# Values estimated by a neural network for materials that may not exist (not simulated directly)

In₄Fe₃O₉(AsO₄) in R3̄ / ML-HSE06 / estimated direct band gap: 3.20 eV
K₄RbBF₉ in C2/c / ML-r²SCAN / estimated direct band gap: 0.73 eV
K₂ZrSi₃O₉ in P6₃/m / ML-r²SCAN+rVV10 / estimated direct band gap: 5.65 eV
Li4CdGe2Te3S4 in C2 / ML-HSE06 / estimated direct band gap: 2.70 eV
ordered NaBr₀.₅Cl₀.₅ in P4/mmm / ML-r²SCAN+D4 / estimated direct band gap: 5.33 eV
V₃H₁₁N₁₁O₃ in P1̄ / ML-r²SCAN+rVV10 / estimated direct band gap: 1.07 eV
C20H15FN2O2 in P-1 / ML-HSE06 / estimated direct band gap: 3.51 eV
Ra₃In₂O₅F₂ in I4/mmm / ML-HSE06 / estimated direct band gap: 3.56 eV
AgNO₃ (lunar caustic) in R3m / ML-GW (G0W0 from r²SCAN) / estimated direct band gap: 4.82 eV
Ni₃B₇O₁₃I in F4̄3c / ML-r²SCAN+U / estimated direct band gap: 2.93 eV
Li₂ScAlV₄O₁₄ in R3̄m / ML-HSE06 / estimated direct band gap: 4.48 eV
CsLaMnO3 in R-3m / ML-r²SCAN+U / estimated direct band gap: 2.59 eV
In₂Te₄O₁₁ in C2/c / ML-HSE06 / estimated direct band gap: 4.50 eV
Sn₈H₁₄N₄O in Amm2 / ML-r²SCAN+rVV10 / estimated direct band gap: 1.68 eV
Mn2Ge2C3SeN10 in P21/c / ML-r²SCAN / estimated direct band gap: 2.09 eV
Y₂ZrGeSe₆ in C2/m / ML-r²SCAN+rVV10 / estimated direct band gap: 1.23 eV
MgSiP₂RhO₆F₇ in C2/c / ML-r²SCAN / estimated direct band gap: 2.46 eV
Ag₂HfAs₂O₆ in C2/m / ML-r²SCAN / estimated direct band gap: 2.60 eV
K4SrV5O15Cl in P4 / ML-HSE06 / estimated direct band gap: 3.83 eV
AgTaWO₆ in P3̄1c / ML-HSE06 / estimated direct band gap: 3.07 eV
Tl₃Te₅ in P1̄ / ML-r²SCAN+rVV10 / estimated direct band gap: 0.67 eV
In₄SiTe₄ in I4̄ / ML-HSE06 / estimated direct band gap: 1.49 eV
CaGd₂NiMoO₈ in Pbcm / ML-r²SCAN+U / estimated direct band gap: 2.06 eV
C₉H₁₂ScNO₄ in P2₁ / ML-r²SCAN+rVV10 / estimated direct band gap: 3.91 eV
Co₂FeBr₆ in Ibam / ML-r²SCAN+U+rVV10 / estimated direct band gap: 2.32 eV
Li₅BiS₄ in Immm / ML-HSE06 / estimated direct band gap: 2.69 eV
Rb₄TlPb₂BiO₆ in P2₁ / ML-HSE06 / estimated direct band gap: 2.44 eV
Cs₂BaSrAsP in P3m1 / ML-HSE06 / estimated direct band gap: 1.50 eV
Fr₂H₂Cl₃F in Fmm2 / ML-r²SCAN+rVV10 / estimated direct band gap: 5.39 eV
K₁₂Li₂Fe₃Te₁₀ in C2/m / ML-HSE06 / estimated direct band gap: 2.21 eV
Cs₂LiScSb₂ in Ibam / ML-HSE06 / estimated direct band gap: 1.68 eV
Ba₃TlCuAgO₇ in P2₁/m / ML-HSE06 / estimated direct band gap: 1.29 eV